crystal	symmetry	case	theory	remark	result
Na₂MnGe₂S₆	I4/mcm, no. 140	-	ML-r²SCAN+rVV10	-	largest frequency gap in the phonon band structure 35 cm-1
Na₂TaHgI₇F	C2/m, no. 12	-	ML-r²SCAN+rVV10	-	density of states effective mass of holes 5.2 m_0
Cs₁₀O₃I₄	I4/mmm, no. 139	-	ML-r²SCAN+rVV10	-	mass per unit volume 4.34 g/cm^3
Cs₂Rb₂CaP₂ (cesium rubidium calcium phosphide)	R3̄m, no. 166	-	ML-r²SCAN + spin-orbit coupling	-	linear spin-splitting coefficient of the conduction band 0.0000 eV Å
La-Zn-Pt compound La₂Zn₂Pt	P4/mbm, no. 127	-	ML-r2SCAN	-	elastic stiffness C44 24.2 GPa
AgC₁₂N₂H₈Cl	C2, no. 5	neutral Cl vacancy defect (Vac_Cl)	ML-r²SCAN+rVV10	-	M_tot(with vacancy) − M_tot(pristine) 0.573 Bohr magnetons
RbLiPbCl₆ (rubidium lithium lead chloride)	P312, no. 149	-	ML-r²SCAN+rVV10 shifted to the HSE06 gap	-	n at 589 nm 1.85
Rb₃Ba₂Zn₉Au₃S₁₄	P1̄, no. 2	-	ML-r2SCAN	-	band gap Eg neglecting spin-orbit coupling (r2SCAN) 2.20 eV
Rb₃NpMo₂O₁₀ (rubidium neptunium molybdenum oxide)	P1̄, no. 2	-	ML-r2SCAN	-	transverse speed of sound 1.66 km/s
Cr-Al compound Cr₄Al	R3̄m, no. 166	-	ML-r2SCAN	-	E_coh 3.64 eV atom⁻¹
Ho-Co-In compound Ho₂CoIn₈	P4/mmm, no. 123	-	ML-r2SCAN	-	lightness (L*) 84.5
NdGa₂(101̄1) [P6/mmm]/DyNiSb(100) [F4̄3m] stack	-	-	ML-r²SCAN+rVV10	-	minimum distance across the interface d_min 2.33 angstrom
Ni₁₄Ge₂MoRh₃	P2/m, no. 10	-	ML-r2SCAN	-	imaginary permittivity ε″ at 633 nm 29.4
Cs-Ra-Yb-Bi compound Cs₂RaYbBi₂	P4̄m2, no. 115	-	ML-r²SCAN+rVV10	-	electron effective mass along c 0.37 m_0
Cs₂KZrSF₅	I4mm, no. 107	-	ML-r2SCAN	-	estimated minimum direct energy gap 4.46 eV
K3ErV2O8	P-3m1	-	ML-r2SCAN	4f levels left out	band gap pressure coefficient 6 meV/GPa